Q: What does ML-r²SCAN give for melt-quenched amorphous FeCoB (atomic ratio Fe:Co:B = 64:25:11) (remark: a learned potential made the glass)?
A: The mean bond length is 2.511 angstrom.

Q: What does ML-r²SCAN+rVV10 give for amorphous Al36Zn35Ga29 oxide (remark: a learned potential made the glass)?
A: The mean bond length is 1.882 angstrom.

Task: estimate the ML-r²SCAN+rVV10 result for glassy Al–B–O–N (27.9 at.% Al, 20.2 at.% B, 10.9 at.% O and 40.9 at.% N) (remark: a learned potential made the glass).
Answer: mean bond length 1.738 angstrom

Q: What does ML-r²SCAN+rVV10 give for glassy Zn23Si18O59 (remark: a learned potential made the glass)?
A: The mean bond length is 1.830 angstrom.

Task: estimate the ML-r²SCAN+rVV10 result for glassy Ge16.3Ti9.7Si7.3O66.7 (remark: a learned potential made the glass).
Answer: mean bond length 1.751 angstrom

Q: What does ML-r²SCAN+rVV10 give for glassy Ge–Al–O–N (22.7 at.% Ge, 18.6 at.% Al, 29.3 at.% O and 29.3 at.% N) (remark: a learned potential made the glass)?
A: The mean bond length is 1.873 angstrom.

Task: estimate the ML-r²SCAN+rVV10 result for glassy Y23.2Ta12O64.8 (remark: a learned potential made the glass).
Answer: mean bond length 2.211 angstrom

Q: What does ML-r²SCAN give for amorphous Co82B9P9 (remark: a learned potential made the glass)?
A: The mean bond length is 2.448 angstrom.

Q: What does ML-r²SCAN+rVV10 give for amorphous Si96Zr4 oxynitride with 77% N (remark: a learned potential made the glass)?
A: The mean bond length is 1.746 angstrom.

Q: What does ML-r²SCAN+rVV10 give for amorphous Ti69Na31 oxide (remark: a learned potential made the glass)?
A: The mean bond length is 2.097 angstrom.

Q: What does ML-r²SCAN+rVV10 give for glassy Ge30.3Zr3O66.7 (remark: a learned potential made the glass)?
A: The mean bond length is 1.788 angstrom.

Q: What does ML-r²SCAN give for glassy WZnSi (atomic ratio W:Zn:Si = 12:12:76) (remark: a learned potential made the glass)?
A: The mean bond length is 2.533 angstrom.

Task: estimate the ML-r²SCAN+rVV10 result for glassy Si–Ba–P–O–N (20 at.% Si, 10.4 at.% Ba, 9.6 at.% P, 31.2 at.% O and 28.8 at.% N) (remark: a learned potential made the glass).
Answer: mean bond length 2.171 angstrom

Q: What does ML-r²SCAN+rVV10 give for glassy SnSiAsSb (atomic ratio Sn:Si:As:Sb = 23:39:34:4) (remark: a learned potential made the glass)?
A: The mean bond length is 2.559 angstrom.

Task: estimate the ML-r²SCAN+rVV10 result for amorphous Nb51Mg26W18Ge5 oxide (remark: a learned potential made the glass).
Answer: mean bond length 1.950 angstrom

Task: estimate the ML-r²SCAN+rVV10 result for glassy Hf18.6Si8.48Nb4.89B0.65O67.37 (remark: a learned potential made the glass).
Answer: mean bond length 1.980 angstrom

Task: estimate the ML-r²SCAN+rVV10 result for glassy GeTeSeS (atomic ratio Ge:Te:Se:S = 27:49:7:17) (remark: a learned potential made the glass).
Answer: mean bond length 2.533 angstrom

Task: estimate the ML-r²SCAN+rVV10 result for amorphous Si78Zr17B5 oxynitride with 11% N (remark: a learned potential made the glass).
Answer: mean bond length 1.720 angstrom

Q: What does ML-r²SCAN+rVV10 give for amorphous Hf44Ta40Ge16 oxide (remark: a learned potential made the glass)?
A: The mean bond length is 2.011 angstrom.

Task: estimate the ML-r²SCAN+rVV10 result for amorphous Ge5Ag80Si15 (remark: a learned potential made the glass).
Answer: mean bond length 2.778 angstrom

Task: estimate the ML-r²SCAN+rVV10 result for glassy Bi33.6Y6.4O60 (remark: a learned potential made the glass).
Answer: mean bond length 2.261 angstrom

Task: estimate the ML-r²SCAN+rVV10 result for amorphous Sn94Ni6 oxide (remark: a learned potential made the glass).
Answer: mean bond length 2.071 angstrom

Q: What does ML-r²SCAN give for melt-quenched amorphous MoWB (atomic ratio Mo:W:B = 36:34:30) (remark: a learned potential made the glass)?
A: The mean bond length is 2.656 angstrom.

Q: What does ML-r²SCAN+rVV10 give for glassy Nb25.6Si3.5O70.9 (remark: a learned potential made the glass)?
A: The mean bond length is 1.916 angstrom.

Task: estimate the ML-r²SCAN+rVV10 result for amorphous Ti22Ga78 (remark: a learned potential made the glass).
Answer: mean bond length 2.632 angstrom

Q: What does ML-r²SCAN+rVV10 give for glassy Hf19.4Ta9.5Zr2.9O68.3 (remark: a learned potential made the glass)?
A: The mean bond length is 2.073 angstrom.

Q: What does ML-r²SCAN+rVV10 give for glassy Ge27Si3.4Ti2Zn1.4O66.2 (remark: a learned potential made the glass)?
A: The mean bond length is 1.748 angstrom.

Task: estimate the ML-r²SCAN+rVV10 result for glassy Zn29.9B16.1O54 (remark: a learned potential made the glass).
Answer: mean bond length 1.823 angstrom

Task: estimate the ML-r²SCAN+rVV10 result for glassy Al29.7La7.3Sr3.7O59.3 (remark: a learned potential made the glass).
Answer: mean bond length 2.070 angstrom

Task: estimate the ML-r²SCAN+rVV10 result for glassy InGeTe (atomic ratio In:Ge:Te = 25:43:32) (remark: a learned potential made the glass).
Answer: mean bond length 2.713 angstrom

Q: What does ML-r²SCAN give for amorphous W57Hf43 (remark: a learned potential made the glass)?
A: The mean bond length is 2.999 angstrom.

Q: What does ML-r²SCAN+rVV10 give for glassy Si23Ti6Ge4.3O66.7 (remark: a learned potential made the glass)?
A: The mean bond length is 1.670 angstrom.